| formula | space group | theory | remark | DD-r2SCANH minimum direct gap minus fundamental gap [eV] |
|---|---|---|---|---|
| praseodymium borate (PrBO3) | No. 62 | ML-DD-r2SCANH | 4f levels left out | 0.02 |
| LiTlBr4 | P21/c | ML-DD-r2SCANH with spin-orbit coupling | - | 0.01 |
| MnH20C16Br5N18 | P21/c | ML-DD-r2SCANH | - | 0.04 |
| SrZn3O4 | No. 4 | ML-DD-r2SCANH | - | 0.00 |
| Co2Sn3Te3 | No. 148 | ML-DD-r2SCANH with spin-orbit coupling | - | 0.03 |
| SbO(AsO4) | No. 9 | ML-DD-r2SCANH with spin-orbit coupling | - | 0.01 |
| Ni2BeSi2O7 | No. 113 | ML-DD-r2SCANH with spin-orbit coupling | - | 0.04 |
| AgCdBeInTe4 | Pm | ML-DD-r2SCANH with spin-orbit coupling | - | 0.00 |
| KLiF2 | No. 194 | ML-DD-r2SCANH | - | 0.00 |
| Be2GaSbN4 | No. 7 | ML-DD-r2SCANH with spin-orbit coupling | - | 0.00 |
| lutetium phosphate (LuPO4) | No. 15 | ML-DD-r2SCANH with spin-orbit coupling | - | 0.08 |
| Ba3SiSSe4 | I4/mcm | ML-DD-r2SCANH with spin-orbit coupling | - | 0.01 |
| Os2ScAl3 | C2 | ML-DD-r2SCANH with spin-orbit coupling | - | 0.18 |
| Mg2HgZn2S5 | No. 36 | ML-DD-r2SCANH with spin-orbit coupling | - | 0.00 |
| AgCd2AlS4 | Cm | ML-DD-r2SCANH with spin-orbit coupling | - | 0.01 |
| Be2ZnCdS4 | No. 11 | ML-DD-r2SCANH with spin-orbit coupling | - | 0.01 |
| Li2MnSnS4 | Pc | ML-DD-r2SCANH with spin-orbit coupling | - | 0.02 |
| Rb2Si3O7 | No. 113 | ML-DD-r2SCANH with spin-orbit coupling | - | 0.02 |
| Rb5Ga3Se7 | No. 12 | ML-DD-r2SCANH with spin-orbit coupling | - | 0.00 |
| CsC4O2N2H3S | No. 12 | ML-DD-r2SCANH | - | 0.05 |
| InAsS4 | No. 82 | ML-DD-r2SCANH with spin-orbit coupling | - | 0.20 |
| rubidium hydride (RbH) | No. 225 | ML-DD-r2SCANH with spin-orbit coupling | - | 0.00 |
| H4P2O7 | P-1 | ML-DD-r2SCANH with spin-orbit coupling | - | 0.06 |
| sulfur trioxide (SO3) | No. 9 | ML-DD-r2SCANH with spin-orbit coupling | - | 0.10 |
| B2Hf2O7 | No. 227 | ML-DD-r2SCANH with spin-orbit coupling | - | 0.02 |
| Be2OS | No. 122 | ML-DD-r2SCANH with spin-orbit coupling | - | 0.02 |
| Li6BaMg4Si2Te2Se2 | No. 166 | ML-DD-r2SCANH with spin-orbit coupling | - | 0.79 |
| Na2Se3 | Pnma | ML-DD-r2SCANH | - | 0.07 |
| Mg2ZnCdS4 | No. 121 | ML-DD-r2SCANH with spin-orbit coupling | - | 0.00 |
| K2TeSe2 | No. 4 | ML-DD-r2SCANH | - | 0.05 |
| MgIn3GeP5 | No. 4 | ML-DD-r2SCANH with spin-orbit coupling | - | 0.00 |
| AlGa3Te3WS4Cl4 | No. 2 | ML-DD-r2SCANH with spin-orbit coupling | - | 0.04 |